{"formula": "LaBiS2Se", "sg": "C2, no. 5", "xc": "ML-r²SCAN", "static dielectric constant ε_0": 38.8}
{"formula": "Ra2MnMo3H6O11", "sg": "P1, no. 1", "xc": "ML-r²SCAN+U, with HSE06's ε∞", "static dielectric constant ε_0": 11.2}
{"formula": "Ca4Si2O7(OH)2·H2O", "sg": "Imm2, no. 44", "xc": "ML-r²SCAN", "static dielectric constant ε_0": 8.3}
{"formula": "CsNdMgTe3", "sg": "Cmcm", "xc": "ML-r²SCAN and r²SCAN+rVV10", "static dielectric constant ε_0": 11.0}
{"formula": "Sc3TiO6", "sg": "P-1, no. 2", "xc": "ML-PBEsol+U", "static dielectric constant ε_0": 17.1}
{"formula": "RbCl3", "sg": "Pnma, no. 62", "xc": "ML-r²SCAN and r²SCAN+rVV10", "static dielectric constant ε_0": 6.31}
{"formula": "Sr3CaAl6SnTe14", "sg": "R-3, no. 148", "xc": "ML-r²SCAN and r²SCAN+rVV10", "static dielectric constant ε_0": 14.2}
{"formula": "Ca5PoSe4", "sg": "I4/m", "xc": "ML-r²SCAN+rVV10 and PBEsol", "static dielectric constant ε_0": 12.1}
{"formula": "MgB2Te4", "sg": "I-4", "xc": "ML-HSEsol", "static dielectric constant ε_0": 9.3}
{"formula": "Rb4NiO3", "sg": "P-1", "xc": "ML-r²SCAN+U+rVV10 and HSE06", "static dielectric constant ε_0": 8.7}
{"formula": "La2Fe2O3S2", "sg": "I4/mmm, no. 139", "xc": "ML-r²SCAN and HSE06", "static dielectric constant ε_0": 24.8}
{"formula": "SrBiMnO5", "sg": "C2/c, no. 15", "xc": "ML-r²SCAN", "static dielectric constant ε_0": 22.0}